Output of a DFT surrogate for materials that may not exist

Na2B3Se4 (space group P-1) by ML-HSE06 → estimated minimum vertical gap between the valence and conduction bands 3.38 eV